Surrogate-model predictions

According to surrogate HSE06 hybrid DFT, Cl on N's site next to Ta on Al's site in wurtzite AlN (P63mc) has an Eb for Cl(N)•• + Ta(Al)•• → (Cl(N)–Ta(Al))•••• (positive if bound) of -1.88 eV.
At the estimated HSE06 hybrid DFT level, La on Ga's site next to interstitial F in β-Ga2O3 (C2/m) shows an Eb for La(Ga)× + F(i)• → (La(Ga)–F(i))• (positive if bound) of 0.84 eV.
At the ML-HSE06 hybrid DFT level, C incorporated on the O sublattice paired with a La vacancy in rhombohedral perovskite LaAlO3 shows an Eb for C(O)•••• + V(La)′′′ → (C(O)–V(La))• (positive if bound) of 3.69 eV.
At the ML-estimated HSE06 hybrid DFT level, Be incorporated on the Si sublattice paired with the O self-interstitial in quartz (SiO2) (P3221) shows an Eb for neutral pair from neutral constituents (positive if bound) of 2.77 eV.
According to ML-HSE06 hybrid DFT, an As vacancy paired with interstitial K in GaAs has an Eb for V(As)• + K(i)• → (V(As)–K(i))•• (positive if bound) of 0.4 eV.
At the estimated HSE06 hybrid DFT level, Ge incorporated on the In sublattice paired with Hf incorporated on the In sublattice in monoclinic InGaZnO4 (P2/m) (alloy with ordered site occupancy) shows an Eb for neutral pair from neutral constituents (positive if bound) of -0.2 eV.
At the surrogate HSE06 hybrid DFT level, Na incorporated on the Sn sublattice paired with the Sn self-interstitial in romarchite (SnO) shows an Eb for EF = Ev + Eg/2 (positive if bound) of 1 eV.
According to ML-estimated HSE06 hybrid DFT, Ti on Ga's site next to interstitial Na in zinc-blende GaSb (F-43m) has an Eb for Ti(Ga)• + Na(i)• → (Ti(Ga)–Na(i))•• (positive if bound) of -0.19 eV.